Estimates only: a machine-learned model predicted what each named method would give, and no value below is a calculation or measurement. Some random noise has been added.

The ML-estimated r2SCAN number for the dopant segregation energy (best interface site relative to the semiconductor interior, negative if the interface is preferred) of the Sb_Ge substitutional defect at the W/Ge(110) interface (remark: an idealized interface) is -1.0 eV.
As for a single H interstitial adjacent to Ti at a site normally held by Ge in Ge, the binding energy (separated minus paired, all defects neutral) with ML-estimated HSE06 comes out at about 1.47 eV.
The ML-estimated HSE06 result for the defect-pair binding energy of the 1NN complex of Br at a site normally held by As with the H-on-As substitution in BAs (F-43m) (remark: all defects neutral) is 1.6 eV.
In this work, the neutral complex binding energy for a defect pair in silicon with substitutional Cr on the Si site next to Cr substituting for Si at the ML-estimated HSE06 level is about 2.1 eV.
For a single Y vacancy as a nearest neighbour of Pt occupying one Y site in Y2O3 (Ia-3), the ML-estimated HSE06 neutral-state binding energy is about 1.4 eV.
For GeO2 (P42/mnm) containing the Cl_i defect and P substituting for O as nearest neighbours, the binding energy (cost of moving the two defects far apart, all species neutral) expected from ML-estimated HSE06 is about 2.2 eV.
In ML-estimated HSE06, the defect-defect binding energy associated with a complex of Ti on the W sublattice and substitutional Ta on the W site at nearest-neighbour separation in monolayer WS2 (remark: all defects neutral) is 0.8 eV.
This section concerns the Cr_W substitutional defect immediately neighbouring a single vanadium adatom in monolayer WSe2, whose neutral binding energy (referenced to the two isolated neutral defects, positive if pairing is favoured) in ML-estimated HSE06 is 2.0 eV.
For TiAl(101) in contact with rhombohedral trifluoride-type AlF3(01-12) across an interface containing 11.8 Mn atoms per square nanometre (remark: not checked against measurements), the relaxed work of adhesion expected from ML-estimated r2SCAN is 0.33 J/m².
Within the ML-estimated HSE06 approximation, the neutral complex binding energy for the Sc_i defect adjacent to the C_i defect in zircon, ZrSiO4 takes the value about 3.8 eV.
If you need the solute segregation energy (energy with the dopant at its preferred interface site less that with it in the semiconductor) for one S atom in an interstitial position at the interface between PdGa and Si(001) (remark: an idealized interface), ML-estimated r2SCAN gives -1.9 eV.
ML-estimated HSE06 puts the pairing energy (isolated neutral defects minus neutral pair, positive if bound) for Zn on the Ge sublattice paired with the Ge monovacancy at nearest-neighbour distance in SiGe, ordered as zinc blende (the real alloy is random) at 1.8 eV.
The binding energy (separated minus paired, all defects neutral) for Zr at an interstitial site and an interstitial Mo atom in adjacent positions in the germanium lattice, according to ML-estimated HSE06, is 1.5 eV.
Turning to the Ge-on-Si substitution at the interface that Si(001) forms with amorphous Y0.8Sr0.2O1.4 (remark: an idealized interface; a learned potential made the glass), the ML-estimated r2SCAN dopant segregation energy (positive if the dopant prefers the semiconductor interior to every interface site) amounts to about 0.41 eV.
The ML-estimated HSE06 data give the pairwise binding energy for a defect pair in SiGe (F-43m) with the Ge monovacancy next to a single S atom replacing Ge (remark: all defects neutral) as 2.8 eV.
